compound & symmetry & system & theory & result \\
\hline
Ni₄TiGeS₈ & F4̄3m & at 300 K & ML-r2SCAN+U & κ$_L$ (isotopically pure) 10.3 W/(m K) \\
BaZnSe$_2$ & Pmn2$_1$, #31 & - & ML-r2SCAN+rVV10 & isotope-pure κ$_{ph}$ at T = 300 K, averaged over directions (BTE, r2SCAN) 1.27 W/(m K) \\
SnGeBi$_8$Te$_{14}$ & P$\bar{3}$m1, #164 & at 300 K & ML-r²SCAN & κ$_L$ (isotopically pure) 0.87 W/(m K) \\
Mg$_6$CdZnO$_8$ & P4/mmm, #123 & at 300 K & ML-r²SCAN & κ$_L$ (isotopically pure) 11.0 W/(m K) \\
Na$_2$AgPbF$_7$ & P4$_2$22, #93 & at 300 K & ML-r²SCAN & κ$_L$ (isotopically pure) 0.85 W/(m K) \\
Ba$_2$Sc$_2$Se$_5$ & Pbam, #55 & at 300 K & ML-r²SCAN & κ$_L$ (isotopically pure) 1.36 W/(m K) \\
Gd$_2$Mg$_3$Si$_3$O$_{12}$ & I4$_1$/acd, #142 & - & ML-r²SCAN & isotope-pure κ$_{ph}$ at T = 300 K, averaged over directions (BTE, r2SCAN) 4.9 W/(m K) \\
La$_2$CrS$_6$ & C2/c, #15 & - & ML-r²SCAN & isotope-pure κ$_{ph}$ at T = 300 K, averaged over directions (BTE, r2SCAN) 1.39 W/(m K) \\
Sr$_{16}$ZrSn$_3$Rh$_8$O$_{36}$ & P321, #150 & at 300 K & ML-r²SCAN & κ$_L$ (isotopically pure) 2.16 W/(m K) \\
Tl$_2$Si$_2$S$_5$ & C2/c, #15 & temperature: 300 & ML-r2SCAN+rVV10 & isotope-pure κ$_{ph}$ at T = 300 K, averaged over directions (BTE, r2SCAN) 0.51 W/(m K) \\
Gd(OH)$_2$Cl & I$\bar{4}$m2, #119 & at 300 K & ML-r²SCAN & κ$_L$ (isotopically pure) 5.4 W/(m K) \\
C$_{11}$H$_{16}$BNO$_4$ & P2$_1$, #4 & at 300 K & ML-r²SCAN & κ$_L$ (isotopically pure) 1.35 W/(m K) \\
Ra$_2$Cu$_2$AlF$_{12}$ & P$\bar{1}$, #2 & at 300 K & ML-r²SCAN & κ$_L$ (isotopically pure) 1.71 W/(m K) \\
Li$_2$In$_2$Bi$_2$Sb$_5$As & P2$_1$/m, #11 & temperature: 300 & ML-r²SCAN & isotope-pure κ$_{ph}$ at T = 300 K, averaged over directions (BTE, r2SCAN) 1.22 W/(m K) \\
magnesium ditantalate & Cmcm, #63 & - & ML-r²SCAN & isotope-pure κ$_{ph}$ at T = 300 K, averaged over directions (BTE, r2SCAN) 6.3 W/(m K) \\
Sr$_2$Y$_2$O$_5$ & Pbca, #61 & at 300 K & ML-r²SCAN & κ$_L$ (isotopically pure) 3.6 W/(m K) \\
HfO(CO$_3$) & Pbca, #61 & at 300 K & ML-r²SCAN & κ$_L$ (isotopically pure) 3.3 W/(m K) \\
BaCu(SiO$_3$)F$_2$ & Pbcm, #57 & at 300 K & ML-r²SCAN & κ$_L$ (isotopically pure) 2.04 W/(m K) \\
K$_2$PdN$_2$ & P$\bar{3}$m1, #164 & - & ML-r²SCAN & isotope-pure κ$_{ph}$ at T = 300 K, averaged over directions (BTE, r2SCAN) 5.1 W/(m K) \\
LaSnSbO6 & P312 & at 300 K & ML-r²SCAN & κ$_L$ (isotopically pure) 8.7 W/(m K) \\
Li$_3$Zn$_4$Cd$_2$In$_3$S$_{12}$ & I$\bar{4}$, #82 & at 300 K & ML-r2SCAN+rVV10 & κ$_L$ (isotopically pure) 7.0 W/(m K) \\
CsCl-type barium monoselenide & - & at 300 K & ML-r2SCAN+rVV10 & κ$_L$ (isotopically pure) 2.27 W/(m K) \\
K$_2$MoO$_3$(SeO$_3$) & P2$_1$3, #198 & at 300 K & ML-r²SCAN & κ$_L$ (isotopically pure) 0.80 W/(m K) \\
YScWN$_4$ & Pnma, #62 & temperature: 300 & ML-r²SCAN & isotope-pure κ$_{ph}$ at T = 300 K, averaged over directions (BTE, r2SCAN) 7.4 W/(m K) \\
ordered CaSe$_{0.25}$S$_{0.75}$ & Pm$\bar{3}$m, #221 & - & ML-r²SCAN & isotope-pure κ$_{ph}$ at T = 300 K, averaged over directions (BTE, r2SCAN) 13.3 W/(m K) \\
Tb$_2$TiO$_5$ & Pnma, #62 & at 300 K & ML-r²SCAN & κ$_L$ (isotopically pure) 7.4 W/(m K) \\
Ge$_3$SbP$_2$ & C2/m, #12 & at 300 K & ML-r2SCAN+rVV10 & κ$_L$ (isotopically pure) 14.3 W/(m K) \\
K$_6$Na$_4$Mg$_5$O$_{10}$ & P$\bar{1}$, #2 & at 300 K & ML-r2SCAN+U & κ$_L$ (isotopically pure) 1.70 W/(m K) \\
V2Co2SnTe & P-4m2 & temperature: 300 & ML-r2SCAN+rVV10 & isotope-pure κ$_{ph}$ at T = 300 K, averaged over directions (BTE, r2SCAN) 16.4 W/(m K) \\
lutetium oxyselenide & P6$_3$/mmc, #194 & temperature: 300 & ML-r2SCAN+rVV10 & isotope-pure κ$_{ph}$ at T = 300 K, averaged over directions (BTE, r2SCAN) 15.9 W/(m K) \\
mercury(II) selenide & Pnma, #62 & - & ML-r2SCAN+rVV10 & isotope-pure κ$_{ph}$ at T = 300 K, averaged over directions (BTE, r2SCAN) 0.71 W/(m K) \\
K$_3$Re$_4$AgSe$_{16}$ & P2$_1$/m, #11 & at 300 K & ML-r²SCAN & κ$_L$ (isotopically pure) 0.38 W/(m K) \\